Neither calculated nor measured, every value below is a machine-learned model's estimate of what the named method would find. Some random noise has been added.

The entry for Zn on Mo's site next to interstitial N in 2H-MoS2 (P63/mmc) records the ML-estimated HSE binding energy for neutral pair from neutral constituents (positive means attraction) as 2.0 eV.
The ML-estimated HSE data give the binding energy for 1L-MoTe2 with the Pt_Te substitutional defect sitting right next to chromium on the Te sublattice (remark: all defects neutral) as 1.1 eV.
According to ML-estimated HSE, the binding energy of the complex for neutral pair from neutral constituents (positive = bound) for phosphorus at the sulfur position complexed with an interstitial oxygen atom (P_S–Oᵢ) in 2H-S₂W (P6₃/mmc, no. 194) equals about 1.5 eV.
ML-estimated HSE binding energy (positive if they attract) (between neutral defects) for chlorine at an interstitial site adjacent to lithium at an interstitial site (Clᵢ–Liᵢ) in bromellite (beryllium oxide): about 4.80 eV.
Going by ML-estimated HSE, the binding energy (positive if they attract) (between neutral defects) for Mo on Ga's site next to interstitial F in CuAu-I ordered InGaAs2 (P-4m2, an ordered alloy) should be 1.6 eV.
Here the pair binding energy for gold on the W sublattice with oxygen occupying one Se site as its nearest neighbour in 1L-WSe2 (remark: all defects neutral) is given by ML-estimated HSE as 0.7 eV.
This section concerns Au on Zn's site next to La on Zn's site in zinc-blende ZnS (F-43m), whose E_bind for neutral defects (energy released on pairing) in ML-estimated HSE is 3.7 eV.
